Rough figures, taken from calculations and perturbed at random

HfO2, interstitial Mg atoms carrying total charge +2, monoclinic
functional: approximate r2SCAN
rate-limiting migration barrier (within the (-1 0 2) plane): 2.78 eV